Task: estimate the ML-DFT-r2SCAN result for Ti2Mo2C3 in Pnnm.
Answer: bulk over shear modulus 1.60